Q: What does ML-r2SCAN give for the intermetallic Ta₃Co₅(001) surface in Cmcm, #63?
A: The E_surf is 2.68 J/m².

Q: What does ML-r2SCAN give for the intermetallic Tc₈MoPt₆W(101̄) surface in C2/m, #12?
A: The E_surf is 2.73 J/m².